Properties predicted by machine learning for known or invented materials (not calculations):

Crystal & Space group & Theory & States at Fermi level [per eV per atom] \\
\hline
trigonal NiZn$_{2}$Sb$_{2}$ & #164 & ML-DFT-r2SCAN & 0.381 \\